Estimated by a model fitted to DFT

We ran ML-predicted r2SCAN on Co_Si–V_Si pair [+1] in SiC (P63mc) (4H) and found that its energy barrier for diffusion (excluding formation) is 4.53 eV. We ran ML-estimated HSE06 on the Y-on-Zr substitution as a nearest neighbour of substitutional Ge on the Zr site in HfZrO4 (Pc) (an ordered alloy) and found that its fixed-charge binding energy for Ge_Zr(-2) + Y_Zr(-1) → Ge_Zr–Y_Zr(-3) is -0.18 eV. When the nearest-neighbour configuration of a single Zn atom replacing Y and the Zn-on-Y substitution in bixbyite Y2O3 is calculated with surrogate HSE06, the energy gain upon Zn_Y(-1) + Zn_Y(-1) → Zn_Y–Zn_Y(-2) is 0.08 eV. We ran ML-predicted r2SCAN on the +2 state of vacancy-mediated W_Zn (V_Zn partner) in ZnTe (F-43m) (zinc-blende) and found that its kinetic barrier to long-range diffusion is 1.83 eV. We ran ML-estimated HSE06 on Be on B's site next to Na on B's site in h-BN (P63/mmc) (remark: shallow levels aren't counted) and found that its -2/-3 ionization level above the VBM is 4.17 eV. We ran surrogate r2SCAN on diffusing Br interstitials, q = -1 in silicon and found that its diffusion barrier is 1.07 eV. When Mn occupying one Cd site and one Ag atom in place of a host Cd atom side by side in zinc-blende CdTe is calculated with surrogate HSE06, the binding energy (positive if they attract) (Ag_Cd(-1) + Mn_Cd(+1) → Ag_Cd–Mn_Cd(0)) is 0.3 eV. We ran estimated HSE06 on Fe substituting for Ga immediately neighbouring Ag at a site normally held by Ga in zinc-blende GaAs (F-43m) (remark: shallow levels aren't counted) and found that its location of ε(0/-1) above the valence band edge is 0.24 eV. When a nearest-neighbor pair of titanium replacing an indium atom and hafnium substituting for gallium in CuAu-type InGaAs2 (an ordered alloy) is calculated with estimated HSE06, the energy released by the reaction Hf_Ga(+1) + Ti_In(+1) → Hf_Ga–Ti_In(+2) is -0.22 eV. We ran ML-estimated HSE06 on Ga on Al's site next to P on Al's site in wurtzite AlN (P63mc) (remark: shallow levels aren't counted) and found that its depth of the +2/0 level below the CBM is 1.72 eV. We ran surrogate HSE06 on Ca on the Si sublattice adjacent to Zn at a site normally held by Si in beta-Si3N4 (P63/m) and found that its charge-conserving binding energy for Ca_Si(+1) + Zn_Si(0) → Ca_Si–Zn_Si(+1) is 1.35 eV. We ran ML-predicted HSE06 on a nearest-neighbor pair of titanium substituting for silicon and niobium substituting for hafnium in zircon-type HfSiO4 (remark: shallow levels aren't counted) and found that its (-1/-2) level measured from the valence band maximum is 5.53 eV.